Values estimated by a neural network for possibly hypothetical materials (not simulated directly):

formula; method; result
cubic cadmium telluride (110) grown on cubic germanium(100); ML-r2SCAN+rVV10 with HSE06 band edges; valence-band offset (CdTe minus Ge) -0.96 eV
Fm-3m HfO2(110) on Ia-3 Y2O3(110); ML-r2SCAN+rVV10 with HSE06 band edges; valence-band offset (HfO2 minus Y2O3) 0.76 eV
I-42m Cu2CdSnTe4(103) on Fd-3m C(100), fit 3; ML-r2SCAN+rVV10 with HSE06 band edges; valence-band offset (Cu2CdSnTe4 minus C) 1.05 eV
cubic strontium fluoride (110) grown on orthorhombic nickel ferrite (100) [spinel (110)]; ML-r2SCAN+rVV10 with HSE06 band edges; valence-band offset (SrF2 minus NiFe2O4) -3.34 eV